ML estimates for possibly hypothetical materials:

| formula | space group | system | method | remark | result |
|---|---|---|---|---|---|
| Cs₂HfO₃ | Cmc2₁ | (110)-oriented surface | ML-r2SCAN | - | ionization potential 3.3 eV |
| chalcopyrite magnesium germanium diphosphide | - | vacant P site | ML-r2SCAN with HSE06 band edges | further charges may be stable | E(1+/0) - E_VBM 0.7 eV |
| LaTa₂Zn₃Si₆Ag₄ | C222 | - | ML-r2SCAN | - | unscreened plasma frequency 3.0 eV |
| Ir(111)/Y₂O₃(110) | - | - | ML-r2SCAN+rVV10 | this method failed a lab check | interfacial work of separation 1.5 J m⁻² |
| glassy Ga₀.₆₄La₀.₃₆O₁.₂₈₆N₀.₁₄₃ | - | - | ML-HSE06 | a learned potential made the glass | estimated Eg (with band tails) 4.0 eV |
| Mg₃Sc₁₅Ge₂N₅ | Pm3̄m | - | ML-r2SCAN | - | ρ(300 K) 61 μΩ·cm |
| Mg₃In₂Ge₃O₁₂ | Ia3̄d | (100)-oriented surface | ML-r2SCAN | - | surface energy γ 1.4 J m⁻² |
| MnBe3Co5Ge4Ru | P-42m | (100) surface | ML-r2SCAN | - | surface energy γ 1.8 J m⁻² |
| Al₀.₀₆₂₅Ga₀.₉₃₇₅As₀.₄₃₇₅Sb₀.₅₆₂₅/InP₀.₃₇₅Sb₀.₆₂₅ heterostructure, coherently strained to (001)-oriented In₀.₆₂₅Ga₀.₃₇₅As | - | - | ML-HSE06 + SOC | this method failed a lab check | valence band lineup (Al₀.₀₆₂₅Ga₀.₉₃₇₅As₀.₄₃₇₅Sb₀.₅₆₂₅ measured from InSb₀.₆₂₅P₀.₃₇₅) -0.2 eV |
| amorphous Zn28Sb14Se41Te17 | - | - | ML-r2SCAN+rVV10 | a learned potential made the glass | ΔE_form -0.4 eV atom⁻¹ |
| NiAl(110)/NaF(001) | - | - | ML-r2SCAN+rVV10 with HSE06 band edges | - | n-SBH 3.3 eV |
| NiPt2V6 | Immm | (001) surface | an ML model of the study of adsorption in HSE06 (starting from r2SCAN's structures) | - | E_ads(Cl) from HSE06 -2.0 eV |
| AgAlSnTe4 | I-4 | - | ML-r2SCAN+rVV10 | - | elastic shear modulus 16 GPa |
| ordered Cs₂Te₀.₅Se₀.₅ | P4/mmm | (001)-oriented surface, from the bulk band edges | ML-r2SCAN+rVV10 | - | ionization potential 2.9 eV |
| BeAl₂Ge₂As₄ | P4̄2₁m | vacant Be site, defect formation energy minimized over growth conditions | ML-r2SCAN with HSE06 band edges | further charges may be stable | formation energy with the Fermi level at midgap 1.3 eV |
| CoGa | Pm3̄m | (110)-oriented surface | ML-r2SCAN | - | r²SCAN ΔE_ads(N) 0.2 eV |